Calculated results with some random noise added

| Compound | Case | Method | Remark | Stabilization energy of the pair in Mg_Zr(-2) + F_i(-1) → Mg_Zr–F_i(-3) [eV] |
|---|---|---|---|---|
| monoclinic ZrO2 | Mg_Zr substitution paired with a F_i interstitial | approximate HSE06 | Mg_Zr–F_i can rearrange into a lower defect; F_i can rearrange into a lower defect | -0.22 |